Calculated results with some random noise added

{"formula": "monoclinic Ga2O3", "case": "Zr on Ga's site next to interstitial H", "xc": "approximate HSE06", "stabilization energy of the pair in Zr_Ga(+1) + H_i(+1) → Zr_Ga–H_i(+2) [eV]": -0.39}
{"formula": "Si-I", "case": "one S atom in place of a host Si atom with the Ni interstitial as its nearest neighbour", "xc": "approximate HSE06", "charge-conserving binding energy for S_Si(+2) + Ni_i(0) → S_Si–Ni_i(+2) [eV]": 0.21}